# Properties predicted by machine learning (not simulated directly)

At the ML-r2SCAN with HSE06 band edges level, an interstitial H atom in CdGeAsP in #9 (in the growth environment that most promotes this defect) (remark: further charges may be stable) shows a formation energy E$_f$ of the defect with charge +1 for a Fermi level at the top of the valence band of 0.8 eV.